Estimates, from a fitted model

Columns: ML-estimated forbidden gap [electron-volts]; ML-estimated heat of formation [eV per atom]; ML-estimated linear thermal expansion coefficient [10⁻⁶/K]; ML-estimated volume per atom [Å³]
Cu1.88Ni0.12O: 2.4 -0.63 1.7 12.63
EuGeSe₄Tl₂: 1.6 -0.88 15.9 28.6
B₂O₅S₂Zr₂: 3.5 -2.70 3.8 15.42
Ga₁.₉₅Cu₀.₀₄Se₂.₉₆: 2.1 -0.81 9.9 24.5
RbSmSe4: 1.7 -1.33 20.6 29.2
NaCrS₀.₈Se₁.₂: 1.3 -1.06 15.2 19.40
LuS₂Tl: 1.9 -1.63 15.0 24.8
K₆Se₄Zn: 2.8 -1.30 28.5 32.2
Na3FeRe2B9O23: 2.1 -2.27 16.0 11.84
Al1.8Sc0.2O3: 7.5 -3.51 7.1 8.96
GeNa₂SrTe₄ (#161): 1.4 -0.94 26.6 32.0
AgBrGa₂S₃: 2.9 -0.81 11.9 23.3
Cr₄Er₃In₉Te₂₄: 0.35 -0.57 13.6 30.2
Y₀.₀₇Al₀.₉₃N: 5.3 -1.63 4.7 10.88
BaY2S4: 3.0 -2.46 11.7 25.4
Br₃Ge (#12): 3.9 -0.73 33.1 33.9
Eu₂CuSe₂.₈₅S₀.₁₅: 1.5 -1.66 13.4 24.1
Er4In2LaS12Sb: 1.8 -1.67 12.5 22.4
S₂Sn₃: 0.9 -0.42 16.3 25.2
Al0.3Sn0.7O2: 4.2 -2.30 4.5 10.93
Mg2Si0.6Ge0.4O4: 7.0 -3.01 8.5 10.21
Ca₂NbRhSe₆: 0.72 -1.22 13.9 22.6
ClO₂PSr: 5.3 -2.65 18.8 17.96
BaEr₂MgSe₅: 2.1 -2.02 12.7 26.4
InFe₀.₀₂Ga₀.₉₈S₃: 2.6 -0.87 9.7 23.3
As₂BiKS₆: 1.8 -0.44 20.0 25.0
Be₀.₉₄Ba₀.₀₆O: 7.8 -3.08 8.4 8.72
H₇K₂SrTa₂: 2.7 -0.35 20.7 14.64
Rb3Zn15As11: 0.9 -0.37 24.1 22.2
Ba2NiPb2W2O11: 2.8 -2.21 12.3 13.81
Ba₃Nd₂O₁₆P₄ (#14): 6.8 -3.30 13.3 14.09
Be₂Ga₁₂Se₂₅Sn₃Zn₂: 2.4 -0.73 9.8 24.7